compound  theory  remark  estimated optical band gap (Tauc) [eV]
amorphous HfO₂-Al₂O₃-Y₂O₃ (molar ratio 77.3:16:6.7)  ML-r2SCAN with HSE06's shift  a learned potential made the glass; this method failed a lab check  5.61
amorphous Zr71Lu16Mg13 oxide  ML-r2SCAN with HSE06's shift  a learned potential made the glass; this method failed a lab check  5.20